- Cmcm Pd3Te2(010) on Pnma MoO3(100): ML-r2SCAN+rVV10 shortest nearest-neighbour distance across the interface 2.2 angstrom
- cubic MgS(100)/rhombohedral Ca₂PI(101̄4): ML-r2SCAN+rVV10 shortest nearest-neighbour distance across the interface 2.7 angstrom
- cubic Li₃Sb(110)/c-BN(110): ML-r2SCAN+rVV10 shortest nearest-neighbour distance across the interface 2.0 angstrom
- TaN(101̄1) [P6̄m2]/rhombohedral BiAlO₃(112̄0): ML-r2SCAN+rVV10 shortest nearest-neighbour distance across the interface 1.9 angstrom